tetragonal Ir5TaZn4 (P4/mmm, #123) | ML-r²SCAN | imaginary part of the interband dielectric function at 1 eV: 23.1
tetragonal AgAu3Ca2Sn4 (P-4m2, #115) | ML-r²SCAN | imaginary part of the interband dielectric function at 1 eV: 23.5
tetragonal AlPt5Y (P4/mmm, #123) | ML-r²SCAN | imaginary part of the interband dielectric function at 1 eV: 25.6
orthorhombic Pd3Rh5 (Fmmm, #69) | ML-r²SCAN | imaginary part of the interband dielectric function at 1 eV: 65
hexagonal InNb4Ni20Zn3 (P-62m, #189) | ML-r²SCAN | imaginary part of the interband dielectric function at 1 eV: 54.5
tetragonal Rh4Sc2Zn (I4/mcm, #140) | ML-r²SCAN | imaginary part of the interband dielectric function at 1 eV: 42.6
HfRhIrAl (I-4m2) | ML-r²SCAN | imaginary part of the interband dielectric function at 1 eV: 11.6
orthorhombic AuGa4PdY2 (Amm2, #38) | ML-r²SCAN | imaginary part of the interband dielectric function at 1 eV: 28.3